Machine-learning estimates, not calculations

At the ML-r²SCAN level, interstitial arsenic diffusion in β-gallium(III) oxide (+1 charge state) shows a migration barrier of 0.54 eV.

According to surrogate HSE06, gallium-site boron paired with gallium-site nickel (B_Ga–Ni_Ga) in gallium nitride has a pairing energy (Fermi level at the valence band maximum, isolated defects minus complex) of 0.26 eV.

According to ML-estimated HSE06, Ag on Si's site next to Sn on Si's site in diamond cubic Si [Fd-3m] (remark: shallow levels aren't counted) has a (0/-1) charge transition level above the VBM of 0.77 eV.

According to estimated r²SCAN, interstitial aluminum diffusion in ordered crystalline IGZO (+1 charge state) has a migration barrier of 1.27 eV.

At the surrogate HSE06 level, oxygen-site fluorine paired with an oxygen interstitial (F_O–O_i) in α-quartz silica [P3_221, #154] (remark: shallow levels aren't counted) shows a (0/-1) charge transition level above the VBM of 2.4 eV.

According to ML-r²SCAN, Cl migration by the vacancy mechanism in AlN [P63mc] (wurtzite, on N's site, paired with a vacancy of N, charge +3) has a migration barrier of 4.5 eV.

At the ML-predicted HSE06 level, lithium at an interstitial site paired with nickel at an interstitial site (Li_i–Ni_i) in indium phosphide (remark: shallow levels aren't counted) shows a (+2/+1) charge transition level above the VBM of 0.07 eV.

According to ML-estimated HSE06, scandium-site beryllium paired with scandium-site tantalum (Be_Sc–Ta_Sc) in cubic scandia has a pairing energy (Be_Sc′ + Ta_Sc′ ⇌ (Be_Sc-Ta_Sc)′′, isolated defects minus complex) of 0.2 eV.

At the ML-HSE06 level, interstitial carbon diffusion in α-quartz germania (+4 charge state) shows a migration barrier of 1.4 eV.

At the ML-HSE06 level, a substitutional beryllium impurity paired with sodium at an interstitial site (Be_C–Na_i) in cubic diamond (carbon) shows a pairing energy (Fermi level at the conduction band minimum, isolated defects minus complex) of 3.11 eV.

According to ML-HSE06, aluminum-site gallium paired with aluminum-site niobium (Ga_Al–Nb_Al) in α-aluminum oxide has a pairing energy (Ga_Al× + Nb_Al•• ⇌ (Ga_Al-Nb_Al)••, isolated defects minus complex) of 0.03 eV.

At the ML-predicted HSE06 level, interstitial N next to interstitial Ni in Cu2O [Pn-3m] shows a pairing energy (Fermi level in the middle of the gap, isolated defects minus complex) of 0.96 eV.

According to estimated HSE06, oxygen-site arsenic paired with silicon-site antimony (As_O–Sb_Si) in zircon-type hafnium silicate has a pairing energy (neutral pair from neutral constituents, isolated defects minus complex) of 3.77 eV.

According to estimated HSE06, boron-site lanthanum paired with hydrogen at an interstitial site (La_B–H_i) in c-boron nitride has a pairing energy (neutral pair from neutral constituents, isolated defects minus complex) of 0.71 eV.

According to ML-predicted HSE06, interstitial Cu next to interstitial vanadium (V, which isn't a vacancy) in monoclinic ZrO2 [P21/c] (remark: shallow levels aren't counted) has a (+3/+2) charge transition level above the VBM of 2.94 eV.

At the estimated HSE06 level, zirconium-site strontium paired with an oxygen interstitial (Sr_Zr–O_i) in HZO [Pc, #7] (atomically ordered alloy) shows a pairing energy (Sr_Zr× + O_i× ⇌ (Sr_Zr-O_i)×, isolated defects minus complex) of 1.43 eV.

At the estimated HSE06 level, Ni on Ca's site next to interstitial Co in CaF2 [Fm-3m] (remark: shallow levels aren't counted) shows a (+3/+2) charge transition level above the VBM of 1.28 eV.

According to ML-HSE06, Te on C's site next to Ti on Si's site in 4H-SiC [P63mc] has a pairing energy (Te_C•• + Ti_Si× ⇌ (Te_C-Ti_Si)••, isolated defects minus complex) of 0.79 eV.

At the ML-HSE06 level, indium-site germanium paired with gallium-site titanium (Ge_In–Ti_Ga) in CuAu-I ordered InGaAs2 (atomically ordered alloy) shows a pairing energy (Fermi level at the conduction band minimum, isolated defects minus complex) of -0.28 eV.

According to ML-estimated HSE06, tungsten-site tin paired with a selenium interstitial (Sn_W–Se_i) in 2H-tungsten diselenide has a pairing energy (Sn_W× + Se_i× ⇌ (Sn_W-Se_i)×, isolated defects minus complex) of -0.02 eV.

At the ML-predicted HSE06 level, oxygen-site sulfur paired with oxygen-site silicon (S_O–Si_O) in bixbyite indium(III) oxide [Ia-3, #206] (remark: shallow levels aren't counted) shows a (+2/+1) charge transition level above the VBM of 2.12 eV.

According to ML-HSE06, interstitial H next to interstitial Mn in zinc-blende SiGe [F-43m] (an ordered alloy) has a pairing energy (H_i′ + Mn_i• ⇌ (H_i-Mn_i)×, isolated defects minus complex) of 1.26 eV.

At the ML-HSE06 level, arsenic on the boron site paired with boron-site yttrium (As_B–Y_B) in cubic boron arsenide [F-43m, #216] shows a pairing energy (As_B× + Y_B× ⇌ (As_B-Y_B)×, isolated defects minus complex) of 0.09 eV.

At the ML-HSE06 level, tin-site beryllium paired with a vacancy on the oxygen sublattice (Be_Sn–V_O) in rutile tin dioxide [P4_2/mnm, #136] shows a pairing energy (Be_Sn′′ + V_O•• ⇌ (Be_Sn-V_O)×, isolated defects minus complex) of 2.87 eV.